crystal; space group; system; functional; result
(010) Ag2CdS3SeSn surface; Pc; -; an ML model of the study of adsorption in HSE06 (starting from r2SCAN+rVV10's structures); adsorption energy of H by HSE06 0.7 eV
(010) Hf3N3Y surface; Pnnm; -; ML-RPBE; adsorption energy of O by RPBE -2.9 eV
Al7Ga2Fe3Ge; P63/mmc; (10-13) surface; ML-RPBE; adsorption energy of HCOO by RPBE -2.2 eV
(110) Mo2Ni4Ti3W surface; Amm2; -; an ML model of the study of adsorption in HSE06+D4 (starting from r2SCAN's structures); adsorption energy of CO by HSE06+D4 -2.9 eV
(10-12) CuSnY surface; P63mc; -; an ML model of the study of adsorption in HSE06+D4 (starting from r2SCAN's structures); adsorption energy of H by HSE06+D4 -1.1 eV
(110) Nb3PtV4 surface; P4/mmm; -; ML-RPBE; adsorption energy of H by RPBE -0.9 eV
(100) Hf3Mg2MnN6 surface; P21/m; -; an ML model of the study of adsorption in HSE06+D4 (starting from r2SCAN's structures); adsorption energy of H by HSE06+D4 0.0 eV
(001) PtRh2Sb2 surface; I4/mmm; -; an ML model of the study of adsorption in HSE06+D4 (starting from r2SCAN's structures); adsorption energy of O by HSE06+D4 1.8 eV
CuGa3Sb2Te2; P21; (001) surface; an ML model of the study of adsorption in HSE06 (starting from r2SCAN+rVV10's structures); adsorption energy of O by HSE06 1.3 eV
(110) As2GeZn surface; I-42d; -; ML-r²SCAN; adsorption energy of NH2 by r2SCAN 0.0 eV
CoGa4N5; P3m1; (01-12) surface; an ML model of the study of adsorption in HSE06+D4 (starting from r2SCAN's structures); adsorption energy of H by HSE06+D4 -1.4 eV
(001) Fe3PtTi4 surface; P4/mmm; -; an ML model of the study of adsorption in HSE06+D4 (starting from r2SCAN's structures); adsorption energy of N by HSE06+D4 -3.1 eV